Crystal & Symmetry & Theory & Unscreened Drude ħω_p [eV] \\
\hline
LaY7Mg8Si16 & I41/amd & ML-r²SCAN & 2.49 \\
Ag2PSe5 & Cm, no. 8 & ML-r²SCAN+rVV10 & 2.24 \\
InAgPtMg & F-43m, no. 216 & ML-r²SCAN & 7.96 \\
Ir3Ru & P63/mmc, no. 194 & ML-r²SCAN & 8.71 \\
ZnCeH5 & Imm2, no. 44 & ML-r²SCAN & 1.15 \\
Ga3Zn2Ba & P6/mmm, no. 191 & ML-r²SCAN & 6.89 \\
CuZn2BaGe & I4mm, no. 107 & ML-r²SCAN & 4.68 \\
HfRuMn3 & Cmcm & ML-r²SCAN & 2.24 \\
Pd4Au2Zn3 & C2/m & ML-r²SCAN & 6.44 \\
IrMoCuTaMg5K5 & Imm2, no. 44 & ML-r²SCAN+rVV10 & 2.38 \\
AuLa3Si3 & C2/m, no. 12 & ML-r²SCAN & 1.59 \\
Ca3La12Y15Ag4Pd2 & C2/m & ML-r²SCAN & 1.65 \\
Mg4Ge5B2 & P2/m, no. 10 & ML-r²SCAN & 5.74 \\
Sc2Pd6P3 & P-62m & ML-r²SCAN & 3.05 \\
Cu4AlTe5 & I4/m & ML-r²SCAN+rVV10 & 4.21 \\
MoTa5 & R-3c & ML-r²SCAN & 6.30 \\